NiSb/CdS(0001)
functional: ML-DFT-r2SCAN
interface energy: 0.72 J/m²

Ta5B6 on diamond(110)
functional: ML-DFT-r2SCAN
interface energy: 4.34 J/m²

Pt₂Ge/H-terminated diamond(001)
functional: ML-DFT-r2SCAN
interface energy: 1.23 J/m²

TaSi₂/AlGaAs₂(001)
functional: ML-DFT-r2SCAN
interface energy: 1.65 J/m²